| Formula | Space group | System | Method | Remark | Result |
|---|---|---|---|---|---|
| ThV2O6 | C2/m | temp. 300 K | ML-r2SCAN+U+rVV10 | - | isotopically pure lattice thermal conductivity 6.0 W/(m K) |
| hexagonal Pm(0001) on a cubic perovskite rubidium calcium fluoride (100) substrate | - | - | ML-r2SCAN+rVV10 with HSE06 band edges | this method failed a lab check; 4f levels left out | electron barrier 1.23 eV |
| (20-21)-oriented La2RhSi3 surface | P6/mmm | - | ML-r²SCAN | - | surface energy 1.24 J/m2 |
| non-crystalline Ge7Sb32Te5Se56 | - | - | ML-r²SCAN | a learned potential made the glass | static dielectric constant 22.8 |